Machine-learning estimates, not calculations

At the estimated r2SCAN+rVV10 level, Fm-3m Cu(100)/C2/c Nb2O5(001) (remark: this method failed a lab check: work of separation) shows a work of separation of 0.93 J/m².
According to estimated r2SCAN+rVV10, P6/mmm YCu5(10-10)/Fd-3m Si(100) (remark: this method failed a lab check: work of separation) has a work of separation of 3.08 J/m².
According to estimated r2SCAN+rVV10, P6_3/mmc Be(10-10)/Pnnm CuSe2(010) has a work of separation of 1.43 J/m².
According to estimated r2SCAN+rVV10, Fm-3m NdSb(100)/P2_13 CoSi(100) has a work of separation of 2.37 J/m².
At the estimated r2SCAN+rVV10 level, P63/mmc Ho(0001) on P63/mmc Sc2O2S(0001) (remark: this method failed a lab check: work of separation) shows a work of separation of 2.14 J/m².
According to estimated r2SCAN+rVV10, Cmcm YSi(010)/Pbcn Mo2C(111) has a work of separation of 2.93 J/m².
According to estimated r2SCAN+rVV10, Fm-3m ThO2(110)/Pnma SrZrO3(001) has a work of separation of 1.39 J/m².
At the estimated r2SCAN+rVV10 level, Fm-3m BaTe(100)/Fm-3m HgF2(111) shows a work of separation of 1.32 J/m².